Rough figures, taken from calculations and perturbed at random

At the approximate DFT-HSE06 level, N on O's site next to N on O's site in monoclinic ZrO2 (P21/c) (remark: N_O–N_O(+6) may not be converged) shows a transition level below conduction band (+6/+4) of 4.38 eV.